# Surrogate-model predictions for materials that may not exist (not calculations)

ML-r2SCAN meta-GGA run on tetragonal ScRhNiB₂ (I4̄m2) finished: permittivity at 633 nm (ε1) = -5.0
ML-r2SCAN meta-GGA run on tetragonal Zr₂HfFe₅Co₂ (P4/mbm) finished: permittivity at 633 nm (ε1) = 0.7
ML-r2SCAN meta-GGA run on La5In5Ge2Pd4Pt3 (Ima2) finished: permittivity at 633 nm (ε1) = -0.3
ML-r²SCAN+rVV10 run on rhombohedral La₂GeTe (R3̄m) finished: permittivity at 633 nm (ε1) = 6.9
ML-r2SCAN meta-GGA run on trigonal Ti₅TaIn₂ (P3̄m1) finished: permittivity at 633 nm (ε1) = 1.7
ML-r2SCAN meta-GGA run on orthorhombic HfGaSi₃Rh (Amm2) finished: permittivity at 633 nm (ε1) = 8.8
ML-r2SCAN meta-GGA run on tetragonal La₂FeIrNa₂O₂ (P4̄m2) finished: permittivity at 633 nm (ε1) = 3.1
ML-r2SCAN meta-GGA run on orthorhombic Sr₂Fe (Pnma) finished: permittivity at 633 nm (ε1) = -2.8
ML-r2SCAN meta-GGA run on Ag2Zn8Al (C2/m) finished: permittivity at 633 nm (ε1) = -30.5
ML-r2SCAN meta-GGA run on tetragonal LaCu₂Ag₂ (I4/mmm) finished: permittivity at 633 nm (ε1) = -8.8
ML-r2SCAN meta-GGA run on tetragonal ordered Mg₁.₅Zn₀.₅Pd (P4/mmm) finished: permittivity at 633 nm (ε1) = -17.5
ML-r2SCAN meta-GGA run on Bi3La5Se8 (R-3m) finished: permittivity at 633 nm (ε1) = 6.0
ML-r2SCAN meta-GGA run on Ca6Ti3Cu11Pd3Au (Imm2) finished: permittivity at 633 nm (ε1) = -4.7
ML-r2SCAN meta-GGA run on orthorhombic RhPd₂S₂ (Ibam) finished: permittivity at 633 nm (ε1) = 1.6
ML-r2SCAN meta-GGA run on tetragonal Y₄Th₃Zn (P4/mmm) finished: permittivity at 633 nm (ε1) = -6.0
ML-r2SCAN meta-GGA run on trigonal ScAl₉Co₂Cu₉Rh (P3̄m1) finished: permittivity at 633 nm (ε1) = -4.3
ML-r2SCAN meta-GGA run on hexagonal Sc₂PdGa₃ (P6₃/mmc) finished: permittivity at 633 nm (ε1) = 0.8
ML-r2SCAN meta-GGA run on monoclinic Ta₃MnRu₂ (Pm) finished: permittivity at 633 nm (ε1) = 14.7
ML-r2SCAN meta-GGA run on Hf9Zr7ScRhAu6 (C2/m) finished: permittivity at 633 nm (ε1) = -1.8
ML-r²SCAN+rVV10 run on tetragonal Y₈TaIn₂Ga₃Te₁₀ (P4̄) finished: permittivity at 633 nm (ε1) = 8.1
ML-r2SCAN meta-GGA run on tetragonal Sc₂MgPt₉ (P4/mmm) finished: permittivity at 633 nm (ε1) = 13.2
ML-r²SCAN+rVV10 run on rhombohedral Y₃V₃TaTe₈ (R3̄m) finished: permittivity at 633 nm (ε1) = 9.7
ML-r2SCAN meta-GGA run on triclinic Y₆Ni₃Ge₂Ru (P1̄) finished: permittivity at 633 nm (ε1) = -0.8
ML-r2SCAN meta-GGA run on hexagonal Ta₄InAlC₂ (P6̄m2) finished: permittivity at 633 nm (ε1) = 4.1
ML-r2SCAN meta-GGA run on monoclinic OAg₂ (C2/m) finished: permittivity at 633 nm (ε1) = 8.0
ML-r2SCAN meta-GGA run on rhombohedral LaAu₄Ge₂ (R3̄m) finished: permittivity at 633 nm (ε1) = -5.8
ML-r2SCAN meta-GGA run on rhombohedral V₅Al₂C₃ (R3̄m) finished: permittivity at 633 nm (ε1) = 7.0
ML-r2SCAN meta-GGA run on cubic ErW₃ (Pm3̄m) finished: permittivity at 633 nm (ε1) = -4.0
ML-r2SCAN meta-GGA run on Mg3Ti2Zn6SnAu16 (P-6m2) finished: permittivity at 633 nm (ε1) = -12.9
ML-r2SCAN meta-GGA run on monoclinic YAg₂SnSe₄ (P2/m) finished: permittivity at 633 nm (ε1) = 9.7
ML-r2SCAN meta-GGA run on orthorhombic CuPt₅Ga₂ (Pbam) finished: permittivity at 633 nm (ε1) = 3.0
ML-r2SCAN meta-GGA run on monoclinic Sc₂W₂C₃ (C2/m) finished: permittivity at 633 nm (ε1) = 2.6